A fitted model's guesses for materials that may not exist.

* Ti2NbS6 in C2/m: ML-r2SCAN+rVV10 bandwidth of hyperbolic dispersion 0.252 eV
* Al₄₈ZnMo₇Pt₈ in P1: ML-r2SCAN bandwidth of hyperbolic dispersion 0.000 eV
* Tb₃Ni₇B₂ in P6₃/mmc: ML-r2SCAN bandwidth of hyperbolic dispersion 0.000 eV
* Mg3ScFeNi3 in Cmcm: ML-r2SCAN bandwidth of hyperbolic dispersion 0.000 eV
* Rh3Al2Sn2 in R3m: ML-r2SCAN bandwidth of hyperbolic dispersion 0.000 eV
* Sc₅Ca₄Ge in P4/mmm: ML-r2SCAN bandwidth of hyperbolic dispersion 0.000 eV
* KMo₁₄Se₄ in P4/mmm: ML-r2SCAN bandwidth of hyperbolic dispersion 0.027 eV
* NbNi₄Ag in C2/m: ML-r2SCAN bandwidth of hyperbolic dispersion 0.000 eV
* TaRh₁₂Si₃ in P4/mmm: ML-r2SCAN bandwidth of hyperbolic dispersion 0.000 eV
* Ni2TiSi in P63/mmc: ML-r2SCAN bandwidth of hyperbolic dispersion 0.001 eV
* Sr₂AuGe₂Sn in Fmmm: ML-r2SCAN bandwidth of hyperbolic dispersion 0.000 eV
* Ca2Ir4GeSi3 in P-4m2: ML-r2SCAN bandwidth of hyperbolic dispersion 0.000 eV
* Ni₂Pt₃Ga₂ in Cm: ML-r2SCAN bandwidth of hyperbolic dispersion 0.000 eV
* CaMgIrIn₃ in Pmma: ML-r2SCAN bandwidth of hyperbolic dispersion 0.000 eV
* Ca₆PtAu in C2/m: ML-r2SCAN+rVV10 bandwidth of hyperbolic dispersion 0.000 eV
* Sc₆Ti₅In in Cmmm: ML-r2SCAN bandwidth of hyperbolic dispersion 0.000 eV
* Ti6RuMg in I4/mmm: ML-r2SCAN bandwidth of hyperbolic dispersion 0.000 eV
* Y7TaP21Pd30 in C2/m: ML-r2SCAN bandwidth of hyperbolic dispersion 0.000 eV
* Ca₇Pt₃ in P6₃mc: ML-r2SCAN bandwidth of hyperbolic dispersion 0.000 eV
* Sc₂ZrMn₂ in P4/mbm: ML-r2SCAN bandwidth of hyperbolic dispersion 0.000 eV
* AlTi₂ZnC in P4/mmm: ML-r2SCAN bandwidth of hyperbolic dispersion 0.000 eV
* Ti₃SnC in Cmcm: ML-r2SCAN bandwidth of hyperbolic dispersion 0.000 eV
* Rh₆Pd₂Zn₆Te in P4̄m2: ML-r2SCAN bandwidth of hyperbolic dispersion 0.000 eV
* La₂PdMn₄Sb₃ in P4̄m2: ML-r2SCAN bandwidth of hyperbolic dispersion 0.000 eV
* YPdSi₂ in Cmcm: ML-r2SCAN bandwidth of hyperbolic dispersion 0.000 eV
* LaY₂PuMg₄Mn₄Zn₂ in P2/m: ML-r2SCAN bandwidth of hyperbolic dispersion 0.000 eV
* TaMg4Ni in P4/mmm: ML-r2SCAN bandwidth of hyperbolic dispersion 0.000 eV
* Ir₈MgS₄ in I4/m: ML-r2SCAN+rVV10 bandwidth of hyperbolic dispersion 0.000 eV
* Y4ZrSc4Ga6Sn in Imm2: ML-r2SCAN bandwidth of hyperbolic dispersion 0.000 eV
* Sm₆As₃P₂F in P3m1: ML-r2SCAN+rVV10 bandwidth of hyperbolic dispersion 0.003 eV
* Sc₂Ru₂Rh₄B in I4/mmm: ML-r2SCAN bandwidth of hyperbolic dispersion 0.000 eV
* V₄AuSiC₂ in P6̄m2: ML-r2SCAN bandwidth of hyperbolic dispersion 0.000 eV